1. ZrBe6Sn2O12 (space group P61), (11-20) slab: ML-r2SCAN VBM depth below vacuum 6.9 eV
2. Zn4HfSn3Si4O20 (space group P-1), (001) slab: ML-r2SCAN VBM depth below vacuum 7.2 eV
3. ordered Sr1.5Ca0.5NI (space group Cm), (12-1) slab: ML-r2SCAN VBM depth below vacuum 3.7 eV
4. C6H13NO4 (space group P2/c), (10-1) surface: ML-r2SCAN VBM depth below vacuum 5.7 eV
5. RbHTeOF4 (space group P21), (001) slab: ML-r2SCAN+rVV10 VBM depth below vacuum 7.4 eV
6. DyLaS3 (space group Pnma), (121) surface: ML-r2SCAN+rVV10 (remark: 4f levels left out) VBM depth below vacuum 5.9 eV
7. WS2 (tungsten disulfide) (space group R-3m), (0001) slab: ML-r2SCAN+rVV10 VBM depth below vacuum 5.5 eV
8. Ba2BiTaO6 (space group Fm-3m), (100) slab: ML-r2SCAN VBM depth below vacuum 3.9 eV
9. Na2CaUS4 (space group I-4m2), (114) slab: ML-r2SCAN+rVV10 VBM depth below vacuum 4.0 eV
10. Cs2ZnGeTe4 (space group C2/c), (111) slab: ML-r2SCAN VBM depth below vacuum 4.1 eV
11. LuGeS3 (space group P21/c), (10-1) slab: ML-r2SCAN+rVV10 VBM depth below vacuum 5.8 eV
12. LaInTe2 (space group I41/amd), (100) slab: ML-r2SCAN+rVV10 VBM depth below vacuum 4.1 eV
13. CsNaZn2SnCl8 (space group C2/c), (110) slab: ML-r2SCAN VBM depth below vacuum 6.5 eV
14. LaMnGeO5 (space group Pbam), (201) slab: ML-r2SCAN+U VBM depth below vacuum 5.4 eV
15. ZnCoRhO4 (space group P4122), (100) surface: ML-r2SCAN VBM depth below vacuum 4.8 eV
16. C13H23ClO (space group P21), (011) surface: ML-r2SCAN VBM depth below vacuum 5.4 eV
17. LaAsO4 (lanthanum arsenate) (space group P6222), (10-12) slab: ML-r2SCAN VBM depth below vacuum 6.8 eV
18. LiBaGaF6 (space group P312), (0001) slab: ML-r2SCAN VBM depth below vacuum 7.2 eV
19. NiCdO2 (space group I41/amd), (100) slab: ML-r2SCAN VBM depth below vacuum 4.5 eV
20. NaO2 (sodium superoxide) (space group Cmmm), (010) slab: ML-r2SCAN VBM depth below vacuum 4.4 eV
21. La3FeF12 (space group Pmmn), (121) slab: ML-r2SCAN+U VBM depth below vacuum 8.2 eV
22. Li2CuVSe4 (space group P-42m), (100) slab: ML-r2SCAN VBM depth below vacuum 4.4 eV
23. Ag4Sn3Se8 (space group P4132), (100) slab: ML-r2SCAN+rVV10 VBM depth below vacuum 5.5 eV
24. Zr3VF15 (space group R-3c), (10-11) surface: ML-r2SCAN+U VBM depth below vacuum 7.1 eV
25. C22H32N2NiO10 (space group P1), (001) slab: ML-r2SCAN+rVV10 VBM depth below vacuum 4.6 eV
26. CaZn3S4 (space group P-421m), (201) slab: ML-r2SCAN VBM depth below vacuum 5.8 eV
27. SiO2 (silica) (space group P21/c), (001) slab: ML-r2SCAN VBM depth below vacuum 7.9 eV
28. GeTe3 (space group P21), (100) slab: ML-r2SCAN VBM depth below vacuum 5.0 eV
29. CsSi3BP4 (space group P21/m), (100) surface: ML-r2SCAN+rVV10 VBM depth below vacuum 2.2 eV
30. C20H26N4NiO8 (space group P-1), (1-10) slab: ML-r2SCAN+rVV10 VBM depth below vacuum 4.9 eV
31. SrPtO3 (space group Pna21), (100) slab: ML-r2SCAN VBM depth below vacuum 4.7 eV
32. Ba3Hf2Se7 (space group I4/mmm), (112) slab: ML-r2SCAN VBM depth below vacuum 4.9 eV